{"formula": "AlMo8Pt3O29", "sg": "Pmmn", "xc": "ML-r²SCAN+U", "bulk modulus [GPa]": 53}
{"formula": "Sn3 Sr1 Y2", "sg": "P4/mmm", "xc": "ML-r2SCAN", "bulk modulus [GPa]": 52}
{"formula": "Ga4Te3S", "sg": "Pbam", "xc": "ML-r²SCAN+rVV10", "bulk modulus [GPa]": 25.4}
{"formula": "Co2 Ni1 Pd8", "sg": "C2/m", "xc": "ML-r2SCAN", "bulk modulus [GPa]": 182}
{"formula": "Cu5 Pt4 Zn1", "sg": "P4/m", "xc": "ML-r2SCAN", "bulk modulus [GPa]": 203}
{"formula": "C2 Nb1 Ti3 Tl2", "sg": "P3m1", "xc": "ML-r²SCAN+rVV10", "bulk modulus [GPa]": 149}
{"formula": "Cu3 Mg3 Mo2 O12", "sg": "P-1", "xc": "ML-r2SCAN", "bulk modulus [GPa]": 107}
{"formula": "Zr2Ti2BiSb", "sg": "I4mm", "xc": "ML-r2SCAN", "bulk modulus [GPa]": 109}